Machine-learning estimates, not calculations

## film of Zr₂Se (010) on BaF₂ (111)
ML-r²SCAN+rVV10 results
remark: this method failed a lab check: work of separation
separation work: 0.88 J/m2

## P63/mmc Ti(0001) on R-3m As(0001)
ML-r²SCAN+rVV10 results
separation work: 2.36 J/m2

## film of Au (111) on NbGa₃ (001)
ML-r²SCAN+rVV10 results
separation work: 2.58 J/m2

## film of CdZnTe₂ (100) [zincblende (110)] on AgGaTe₂ (103)
ML-r²SCAN+rVV10 results
separation work: 0.32 J/m2

## Cmcm HfSi2(021) on P63/mmc LaSeF(0001)
ML-r²SCAN+rVV10 results
remark: this method failed a lab check: work of separation
separation work: 0.68 J/m2

## film of PdSi (011) on MnAl (001)
ML-r²SCAN+rVV10 results
separation work: 3.05 J/m2

## P6/mmm TiB2(0001) on P63/mmc Ru2B3(10-11)
ML-r²SCAN+rVV10 results
separation work: 6.3 J/m2

## film of Ag₂SeO₄ (001) on 4H SiC (0001)A
ML-r²SCAN+rVV10 results
separation work: 3.77 J/m2

## film of Mn₂Au (110) on LaMg (100)
ML-r²SCAN+rVV10 results
separation work: 2.19 J/m2

## film of ZnGeN₂ (010) on YTaO₄ (001)
ML-r²SCAN+rVV10 results
separation work: 2.38 J/m2

## film of HfSi₂ (001) on Ba₄As₂O (001)
ML-r²SCAN+rVV10 results
remark: this method failed a lab check: work of separation
separation work: 0.92 J/m2

## film of TaNi₂ (001) on CdTe (110)
ML-r²SCAN+rVV10 results
remark: this method failed a lab check: work of separation
separation work: 2.07 J/m2

## film of Ta₂Se (001) on CdZnTe₂ (100) [zincblende (110)]
ML-r²SCAN+rVV10 results
remark: this method failed a lab check: work of separation
separation work: 0.29 J/m2

## film of HoTl (100) on Ca (100)
ML-r²SCAN+rVV10 results
separation work: 1.72 J/m2

## film of ZrH₂ (101) on SrBi₂Ta₂O₉ (100)
ML-r²SCAN+rVV10 results
remark: this method failed a lab check: work of separation
separation work: 2.25 J/m2

## film of PtTe₂ (0001) on CdSnP₂ (110)
ML-r²SCAN+rVV10 results
remark: this method failed a lab check: work of separation
separation work: 0.42 J/m2

## Fm-3m PbTe(110) on Pnma LaGaO3(001)
ML-r²SCAN+rVV10 results
separation work: 0.6 J/m2

## Cmcm Hf3AlN(001) on R-3 CaSnF6(01-12)
ML-r²SCAN+rVV10 results
remark: this method failed a lab check: work of separation
separation work: 3.45 J/m2

## film of Ti₂GaN (0001) on Sc₂C (0001)
ML-r²SCAN+rVV10 results
separation work: 3.44 J/m2

## film of SrHg (100) on ScRh₃ (111)
ML-r²SCAN+rVV10 results
separation work: 2.33 J/m2

## Pm-3m Ba3SnO(100) on I-43d Bi4Ge3O12(100)
ML-r²SCAN+rVV10 results
remark: this method failed a lab check: work of separation
separation work: 2.09 J/m2

## Pm-3m NbIr3(110) on Fm-3m LiBr(100)
ML-r²SCAN+rVV10 results
remark: this method failed a lab check: work of separation
separation work: 1.17 J/m2

## film of TaC (100) on VH₂ (110)
ML-r²SCAN+rVV10 results
separation work: 2.43 J/m2

## Zn (0001)/B-terminated MoB₂ (0001)
ML-r²SCAN+rVV10 results
remark: this method has passed no lab check, and failed one on pairs that react
ideal work of separation (W_sep): 1.65 J/m2

## film of YScO₃ (100) on MgSc₂S₄ (110)
ML-r²SCAN+rVV10 results
separation work: 1.24 J/m2

## film of AlInAs₂ (001) [zincblende (100)] on ZnFe₂O₄ (100)
ML-r²SCAN+rVV10 results
separation work: 1.68 J/m2

## film of Ti₄O₅ (101) on PbSb₂O₆ (101̄1)
ML-r²SCAN+rVV10 results
remark: this method failed a lab check: work of separation
separation work: 4.03 J/m2

## film of TiO (001) on BeSe (110)
ML-r²SCAN+rVV10 results
remark: this method failed a lab check: work of separation
separation work: 1.22 J/m2

## film of Ni₃Si (111) on TmIn₃ (111)
ML-r²SCAN+rVV10 results
separation work: 2.79 J/m2

## TiAl (101)/TiAl-terminated Ti₃AlC (111)
ML-r²SCAN+rVV10 results
remark: this method has passed no lab check, and failed one on pairs that react
ideal work of separation (W_sep): 3.98 J/m2

## film of KMgF₃ (110) on AlAs (110)
ML-r²SCAN+rVV10 results
separation work: 1.18 J/m2

## film of Rh (100) on Li₃Sb (111)
ML-r²SCAN+rVV10 results
remark: this method failed a lab check: work of separation
separation work: 2.33 J/m2